Surrogate-model predictions

ML-r2SCAN predicts that interstitial As atoms with charge +1 in zinc-blende GaP has a migration barrier of 0.72 eV. ML-predicted HSE06 predicts that a complex of Cu at a Ga site and a Be_i interstitial in zinc-blende GaAs has a binding energy when E_F lies at mid-gap of 1.89 eV. ML-estimated HSE06 gives the F interstitial immediately neighbouring interstitial Cu in monoclinic HfO2 [P21/c] an energy gain upon Cu_i(+2) + F_i(-1) → Cu_i–F_i(+1) of 0.86 eV. ML-estimated HSE06 predicts that a complex of Ge replacing a Si atom and an extra, interstitial Si atom in beta-Si3N4 has a binding energy (positive if they attract) (Fermi level at mid-gap) of 1.02 eV. estimated HSE06 predicts that interstitially diffusing Ge with charge +4 in In2O3 [Ia-3] (bixbyite) has a hopping barrier for long-range diffusion of 1.5 eV. surrogate HSE06 gives a vacancy on the Ga sublattice and one O atom in an interstitial position on neighbouring sites in wurtzite GaN a binding energy (positive if they attract) (v_Ga(-1) + O_i(0) → v_Ga–O_i(-1)) of 2.2 eV. ML-predicted HSE06 predicts that the nearest-neighbour pair of Hf at a site normally held by Ti and one Cl atom in place of a host O atom in rutile TiO2 has a binding energy of the complex formed via Cl_O(+3) + Hf_Ti(0) → Cl_O–Hf_Ti(+3) of -0.17 eV. ML-predicted HSE06 gives P substituting for Ge beside N substituting for Ge in germanium a neutral binding energy of 1.47 eV. surrogate HSE06 gives interstitial Cu next to interstitial Ni in zinc-blende InP (remark: shallow levels aren't counted) a transition level above valence band (+2/+1) of 0.08 eV. surrogate HSE06 gives a complex of As on the O site and a Ca atom occupying a Ga site in β-Ga2O3 a pair binding energy at total charge -1 of -0.11 eV. ML-HSE06 predicts that the Al_Zn-Mn_i pair in zinc-blende ZnS (remark: shallow levels aren't counted) has a +1/0 thermodynamic level (from VBM) of 2.69 eV. ML-predicted HSE06 gives the first-neighbour pair formed by Nb on the Al sublattice and interstitial Cl in α-Al2O3 (remark: shallow levels aren't counted) a -2/-3 charge-state transition energy above the VBM of 8 eV. ML-predicted HSE06 gives diffusing W interstitials, q = +3 in YOF [R-3m] (rhombohedral) a diffusion barrier of 2.15 eV. surrogate HSE06 predicts that the nearest-neighbour configuration of Lu substituting for Al and one Be atom in place of a host Al atom in zinc-blende AlAs [F-43m] has a binding energy (Fermi level at mid-gap) of 0.12 eV. ML-estimated r2SCAN predicts that Ta interstitial with charge +3 in ZrSiO4 [I41/amd] (zircon-type) has a rate-limiting migration barrier of 0.63 eV. estimated HSE06 gives one Sc atom in place of a host Hf atom paired with Te on the O sublattice at nearest-neighbour distance in Hf0.5Zr0.5O2 in hafnia's polar orthorhombic form, with Hf and Zr in alternate (001) planes a binding energy for Sc_Hf(-1) + Te_O(-2) → Sc_Hf–Te_O(-3) of 0.17 eV. surrogate HSE06 gives P on O's site next to Re on Sc's site in cubic Sc2O3 [Ia-3] a binding energy (attraction positive) for P_O(-1) + Re_Sc(0) → P_O–Re_Sc(-1) of 1.18 eV. ML-estimated HSE06 predicts that the Al_Si-Be_Si complex in alpha-quartz SiO2 (remark: shallow levels aren't counted) has a 0/-1 level relative to the VBM of 1.9 eV. estimated r2SCAN gives Co hopping via vacancies in Si [Fd-3m] (diamond-cubic, on Si's site, paired with a vacancy of Si, charge -1) a migration energy of 1.42 eV. ML-HSE06 predicts that Al on Zn's site next to interstitial Cu in wurtzite ZnO has a neutral binding energy of -0.55 eV. surrogate HSE06 gives a nearest-neighbor pair of a Na_Be substitution and arsenic in place of one oxygen atom in wurtzite BeO a binding energy associated with As_O(+2) + Na_Be(0) → As_O–Na_Be(+2) of 3.99 eV. estimated HSE06 predicts that O at a site normally held by Sb immediately neighbouring the Be_Ga substitutional defect in zinc-blende GaSb [F-43m] has a complex binding energy for total charge -2 of 0.12 eV. ML-r2SCAN gives mobile interstitial Mo with charge +2 in ZnTe (zinc-blende) a rate-limiting migration barrier of 1.1 eV. surrogate HSE06 predicts that Zr on Zn's site next to interstitial Cr in sphalerite ZnSe has a reaction energy gain for Zr_Zn(0) + Cr_i(0) → Zr_Zn–Cr_i(0) of 0.65 eV. ML-HSE06 gives Pd in interstitial configuration [0] in garnet Y3Al5O12 a kinetic barrier to long-range diffusion of 0.56 eV. estimated HSE06 gives Re on La's site next to interstitial Co in hexagonal La2O3 (remark: shallow levels aren't counted) a location of ε(-3/-4) above the valence band edge of 5.24 eV. ML-estimated HSE06 gives Sc substituting for Sn and Se occupying one O site on neighbouring sites in rutile SnO2 (remark: shallow levels aren't counted) a transition level above valence band (+3/+1) of 1.21 eV. estimated HSE06 predicts that As on Ge's site next to I on O's site in rutile GeO2 [P42/mnm] has a stabilization energy of the pair in As_Ge(-1) + I_O(+1) → As_Ge–I_O(0) of 1.07 eV. estimated HSE06 gives the In_C substitutional defect directly beside F at a site normally held by C in 4H-SiC (remark: shallow levels aren't counted) a +2/+1 ionization level above the VBM of 1.23 eV. ML-predicted HSE06 gives Mn on Al's site next to interstitial Na in wurtzite AlN (remark: shallow levels aren't counted) a (+1/0) level measured from the valence band maximum of 1.71 eV. surrogate r2SCAN gives C-site O with an adjacent C vacancy carrying total charge -2 in C (diamond-cubic) a migration enthalpy of 6.08 eV. ML-estimated HSE06 gives Ag on Ce's site next to I on O's site in ceria (CeO2) [Fm-3m] a fixed-charge binding energy (q = +4) of 2.51 eV.